Properties predicted by machine learning for materials that may not exist

ML-HSE06+D3 run on CsLa2Bi5Pb (P-1) (remark: without LO-TO splitting) finished: highest Γ-point phonon frequency = 148 1/cm
ML-r2SCAN meta-GGA run on rhombohedral Au3CrS3 (No. 161) (remark: without LO-TO splitting) finished: highest Γ-point phonon frequency = 388 1/cm
ML-r2SCAN meta-GGA run on tetragonal YHfTaO6 (No. 102) (remark: without LO-TO splitting) finished: highest Γ-point phonon frequency = 826 1/cm
ML-r2SCAN meta-GGA run on monoclinic Mg3MnSe4 (No. 13) (remark: without LO-TO splitting) finished: highest Γ-point phonon frequency = 280 1/cm